the PtGa2/O-terminated diamond(111) interface was studied in ML-r²SCAN with HSE06 band edges (remark: this method failed a lab check), where its Schottky barrier height for electrons equals 4.33 eV.
Within ML-r²SCAN with HSE06 band edges, NiP on Si(111), with segregated Al (remark: this method failed a lab check) is found to have a Schottky barrier height for electrons of 0.57 eV.